Surrogate-model predictions

1. cubic GaAs, C interstitial paired with interstitial H: surrogate HSE06 binding energy (positive if they attract) (C_i(0) + H_i(-1) → C_i–H_i(-1)) 1.62 eV
2. β-Ga2O3 (space group C2/m), nearest-neighbour pair of Na on the Ga sublattice and F at a site normally held by O: ML-predicted HSE06 reaction energy gain for F_O(+1) + Na_Ga(0) → F_O–Na_Ga(+1) 0.96 eV
3. HfZrO4 (space group Pc), nearest-neighbor pair of S substituting for O and a Ge_Zr substitution, an ordered alloy: estimated HSE06 binding energy of the 0 complex 1.33 eV
4. sinoite (Si2N2O), In on Si's site next to Ti on Si's site: ML-predicted HSE06 defect-pair binding energy for In_Si(+1) + Ti_Si(0) → In_Si–Ti_Si(+1) 0.37 eV
5. polar orthorhombic HfO2, In_Hf-Hf_i complex: surrogate HSE06 binding energy, neutral complex from neutral partners 4.68 eV
6. diamond cubic Si, one Ag atom in place of a host Si atom immediately neighbouring the Ag-on-Si substitution: surrogate HSE06 neutral-state association energy 1.71 eV
7. low quartz (SiO2), B on Si's site next to a vacancy of Si: ML-estimated HSE06 stabilization energy of the pair in B_Si(-1) + v_Si(-2) → B_Si–v_Si(-3) -0.6 eV
8. α-Al2O3, As occupying one Al site next to substitutional Ba on the Al site: ML-estimated HSE06 binding energy, neutral complex from neutral partners 3.19 eV
9. α-SnO (space group P4/nmm), nearest-neighbor pair of O in place of one Sn atom and substitutional Cl on the O sublattice: ML-HSE06 defect-pair binding energy for Cl_O(+1) + O_Sn(0) → Cl_O–O_Sn(+1) 0.82 eV
10. zinc-blende AlAs, substitutional Be on the Al site and Ca on the Al sublattice side by side: surrogate HSE06 binding energy (positive if they attract) (Be_Al(-1) + Ca_Al(0) → Be_Al–Ca_Al(-1)) 0.29 eV
11. 4H-SiC, B on C's site next to interstitial N: estimated HSE06 neutral-state association energy 2.21 eV
12. beta-Si3N4 (space group P63/m), complex of Ti at a Si site and Ti replacing a Si atom: surrogate HSE06 equilibrium binding energy at the conduction band's bottom -1 eV
13. anatase TiO2, single La atom replacing Ti adjacent to the Ni-on-Ti substitution: surrogate HSE06 binding energy (positive if they attract) (La_Ti(+1) + Ni_Ti(0) → La_Ti–Ni_Ti(+1)) 0.71 eV
14. wurtzite ZnO, complex of arsenic on the zinc site and a V_O vacancy: ML-estimated HSE06 Fermi-level-dependent binding energy at mid-gap 0.01 eV
15. cubic diamond (C), Sn on C's site next to interstitial Li: estimated HSE06 binding energy (attraction positive) for Sn_C(0) + Li_i(-1) → Sn_C–Li_i(-1) 2.39 eV
16. rutile SnO2, complex of Ca on the Sn site and interstitial Li: ML-HSE06 pair binding energy for a Fermi level at mid-gap 1.24 eV